Estimates for ideal, clean interfaces

Compound, Theory, Remark, Result
CoSi(100) on top of AgCd2GaS4(100), estimated r2SCAN+rVV10, this method failed a lab check: work of separation, work of separation per unit area 1.33 J/m^2
B(01-12) on top of Ga7Te10(01-12), estimated r2SCAN+rVV10, -, work of separation per unit area 1.67 J/m^2
Ag(001) coating on Nb2C(01−11), estimated r2SCAN+rVV10, "this method has passed no lab check, and failed one on pairs that react", interface separation energy 2.39 J/m^2
La(001) coating on β-gallia-type Al2O3(100), estimated r2SCAN+rVV10, this method failed a lab check: a work of adhesion's change between two substrates, interface separation energy 0.59 J/m^2
NiSb2(010) on top of TiO2(112) [I4_1/amd], estimated r2SCAN+rVV10, this method failed a lab check: work of separation, work of separation per unit area 0.34 J/m^2
Pb(111) on top of AlSb(100), estimated r2SCAN+rVV10, this method failed a lab check: work of separation, work of separation per unit area 0.93 J/m^2
LaSn3(110) on top of MgPd(110), estimated r2SCAN+rVV10, -, work of separation per unit area 1.7 J/m^2
Pt3Si(10-1) on top of Fe4N(110), estimated r2SCAN+rVV10, -, work of separation per unit area 4.52 J/m^2
Pm-3m TiRe(111) on Pmc21 AlGaN2(100) [wurtzite (11-20)], estimated r2SCAN+rVV10, this method failed a lab check: work of separation, work of separation per unit area 3.46 J/m^2
Ta5N6(0001) on top of BeO(0001)A, estimated r2SCAN+rVV10, this method failed a lab check: work of separation, work of separation per unit area 4.11 J/m^2
SrSe(100) on top of ScNiSb(100), estimated r2SCAN+rVV10, -, work of separation per unit area 1.41 J/m^2
Ni2In3(0001) on top of NbRh3(100), estimated r2SCAN+rVV10, -, work of separation per unit area 3.15 J/m^2
Cu(100) on top of VNi3(101), estimated r2SCAN+rVV10, -, work of separation per unit area 4.06 J/m^2
Al(100) on top of Si(100), estimated r2SCAN+rVV10, this method failed a lab check: work of separation, work of separation per unit area 2.61 J/m^2
BiTi8O7(010) on top of TiAl3(112), estimated r2SCAN+rVV10, -, work of separation per unit area 1.87 J/m^2
P-3m1 SiTe2(10-10) on R-3m RbLuSe2(10-14), estimated r2SCAN+rVV10, this method failed a lab check: work of separation, work of separation per unit area 0.33 J/m^2
Fm-3m Rh2P(110) on P-3m1 Ag2F(10-10), estimated r2SCAN+rVV10, -, work of separation per unit area 1.69 J/m^2
P63mc CdSe(10-10) on P42/mnm ZnF2(110), estimated r2SCAN+rVV10, -, work of separation per unit area 0.4 J/m^2
CuAl(11-2) on top of Zr2Ni(101), estimated r2SCAN+rVV10, -, work of separation per unit area 3.5 J/m^2
Mo3Ge(111) on top of CuAl(001), estimated r2SCAN+rVV10, -, work of separation per unit area 3.69 J/m^2
TiN(100) on top of Sr3V2O8(0001), estimated r2SCAN+rVV10, this method failed a lab check: work of separation, work of separation per unit area 0.81 J/m^2
Ga(001) on top of KYS2(10-14), estimated r2SCAN+rVV10, this method failed a lab check: work of separation, work of separation per unit area 0.58 J/m^2
hexagonal BN(0001) on top of RuP2(001), estimated r2SCAN+rVV10, -, work of separation per unit area 0.46 J/m^2
TlSe(100) on top of Pr2O2Se(0001), estimated r2SCAN+rVV10, -, work of separation per unit area 0.68 J/m^2
P213 CoSi(110) on Cmcm InI(010), estimated r2SCAN+rVV10, this method failed a lab check: work of separation, work of separation per unit area 0.72 J/m^2
Nb5Si3(110) on top of RbAu(110), estimated r2SCAN+rVV10, this method failed a lab check: work of separation, work of separation per unit area 1.51 J/m^2
cubic GeTe(111) on top of InAs(111)A, estimated r2SCAN+rVV10, -, work of separation per unit area 0.86 J/m^2
TaSi2(0001) on top of PtSn2(111), estimated r2SCAN+rVV10, -, work of separation per unit area 2.05 J/m^2
ZrSi(010) on top of ε-GaSe(0001), estimated r2SCAN+rVV10, this method failed a lab check: work of separation, work of separation per unit area 0.28 J/m^2
Al(110) on top of CaS(100), estimated r2SCAN+rVV10, this method failed a lab check: work of separation, work of separation per unit area 0.62 J/m^2
I4/mcm CoSn2(110) on Fm-3m NdTe(100), estimated r2SCAN+rVV10, -, work of separation per unit area 1.35 J/m^2
TaP(103) on top of Sb2Te(0001), estimated r2SCAN+rVV10, -, work of separation per unit area 0.83 J/m^2